Estimates from a network trained on simulations for real and hypothetical materials (not simulated directly):

When TiPoTe<sub>4</sub> (space group Cmc2<sub>1</sub>, No. 36) is calculated with ML-r2SCAN+rVV10, the hole mass is 0.50 m_e.